ML-DFT (r2SCAN) predicts that FeAuAl6 (No. 123) has a relative change in magnetic moment per unit volumetric strain, (dM/M)/(dV/V) of 3.63.
ML-r²SCAN+U predicts that Mn2V2SbRhO12 (No. 163) has a relative change in magnetic moment per unit volumetric strain, (dM/M)/(dV/V) of 0.49.
ML-DFT (r2SCAN) gives VPd9In2 (No. 123) a relative change in magnetic moment per unit volumetric strain, (dM/M)/(dV/V) of 2.64.
ML-r²SCAN+rVV10 gives Al14H14NiN2O8 (No. 2) a relative change in magnetic moment per unit volumetric strain, (dM/M)/(dV/V) of 0.19.